Estimated by a model fitted to DFT

One Li atom in place of a host La atom directly beside one Ca atom in place of a host La atom in rhombohedral LaAlO3 (R-3c) was studied in ML-estimated HSE06 (remark: shallow levels aren't counted), where its ε(0/-1) − E_V equals 0.51 eV. An extra O atom between lattice sites directly beside Al substituting for Ga in alpha-GaN was studied in ML-predicted HSE06 (remark: shallow levels aren't counted), where its transition level above valence band (0/-2) equals 2.63 eV. Within ML-estimated HSE06, Na on B's site next to P on N's site in BN (F-43m) (remark: shallow levels aren't counted) is found to have a thermodynamic charge transition level (+2/0) from the valence band of 1.2 eV. Within ML-predicted HSE06, the S_O-Sc_Hf pair in polar orthorhombic HfO2 (remark: shallow levels aren't counted) is found to have a transition level above valence band (+3/+1) of 1.7 eV. Within surrogate HSE06, the Ti-on-W substitution adjacent to an extra Co atom between lattice sites in bulk 2H-WSe2 (remark: shallow levels aren't counted) is found to have a ε(0/-1) − E_V of 0.28 eV. Substitutional Al on the W site with C on the W sublattice as its nearest neighbour in 2H-WS2 was studied in surrogate HSE06 (remark: shallow levels aren't counted), where its -1/-2 charge-state transition energy above the VBM equals 0.59 eV. Within surrogate HSE06, a Ga atom occupying a Si site paired with a N_i interstitial in 4H-SiC (remark: shallow levels aren't counted) is found to have a transition level above valence band (-1/-2) of 2.67 eV. An extra, interstitial Cl atom beside Zn substituting for Si in silicon was studied in estimated HSE06 (remark: shallow levels aren't counted), where its energy of the 0/-1 transition above the valence band top equals 0.48 eV. Within surrogate HSE06, F occupying one As site in the first coordination shell of Nb at a site normally held by Ga in CuAu-I ordered InGaAs2 (P-4m2) (an ordered alloy) (remark: shallow levels aren't counted) is found to have an energy of the +2/0 transition above the valence band top of 0.44 eV. Within ML-HSE06, a complex of a Li atom occupying an Al site and Sr at an Al site in zinc-blende AlAs (F-43m) (remark: shallow levels aren't counted) is found to have a ε(-1/-2) above the valence band maximum of 0.96 eV. B on Al's site next to La on Al's site in wurtzite AlN (P63mc) was studied in ML-HSE06 (remark: shallow levels aren't counted), where its transition level for 0/-1 relative to the VBM equals 5.51 eV. A nearest-neighbor pair of Ti substituting for Al and a Li atom occupying an Al site in sapphire (Al2O3) was studied in ML-estimated HSE06 (remark: shallow levels aren't counted), where its thermodynamic charge transition level (-2/-3) from the valence band equals 7.37 eV. The 1NN complex of an extra O atom between lattice sites with interstitial Co in periclase (MgO) was studied in ML-HSE06 (remark: shallow levels aren't counted), where its E(0/-1) − E_VBM equals 4.19 eV. A single Mn atom replacing Ga directly beside the Cd_Ga substitutional defect in zinc-blende GaP (F-43m) was studied in surrogate HSE06 (remark: shallow levels aren't counted), where its transition level above valence band (-1/-2) equals 1.04 eV. N in place of one O atom paired with Te at an O site in InGaZnO4 (P2/m) (an ordered alloy) was studied in ML-HSE06 (remark: shallow levels aren't counted), where its transition level above valence band (+1/0) equals 1.93 eV. The nearest-neighbour pair of one B atom in place of a host Zr atom and F at a site normally held by O in monoclinic ZrO2 was studied in ML-predicted HSE06 (remark: shallow levels aren't counted), where its transition level above valence band (0/-1) equals 4.94 eV. Interstitial Cr next to interstitial N in Ge-I was studied in ML-estimated HSE06 (remark: shallow levels aren't counted), where its +1/0 thermodynamic level (from VBM) equals 0.58 eV. The Sr_Si-F_i pair in alpha-quartz SiO2 was studied in estimated HSE06 (remark: shallow levels aren't counted), where its transition level above valence band (+2/+1) equals 0.28 eV. Substitutional Sc on the Ce site adjacent to the Zn_Ce substitutional defect in fluorite CeO2 was studied in estimated HSE06 (remark: shallow levels aren't counted), where its ε(+1/0) above the valence band maximum equals 0.88 eV. A complex of calcium at a lanthanum site and substitutional niobium on the lanthanum sublattice in hexagonal La2O3 was studied in ML-predicted HSE06 (remark: shallow levels aren't counted), where its (-2/-3) level measured from the valence band maximum equals 5.15 eV. Within surrogate HSE06, the Al_Ga-O_As pair in zinc-blende GaAs (remark: shallow levels aren't counted) is found to have a +1/-1 level relative to the VBM of 0.89 eV. The C_Si-Sr_Zr pair in zircon (ZrSiO4) was studied in ML-predicted HSE06 (remark: shallow levels aren't counted), where its location of ε(0/-1) above the valence band edge equals 1.18 eV. Within ML-predicted HSE06, Ga on Si's site next to a vacancy of Si in β-Si3N4 (remark: shallow levels aren't counted) is found to have a -1/-2 level, VBM-referenced of 1.7 eV. Within ML-HSE06, a C atom occupying a N site beside an As atom occupying a N site in sinoite (Si2N2O) (remark: shallow levels aren't counted) is found to have a transition level for 0/-1 relative to the VBM of 2.87 eV.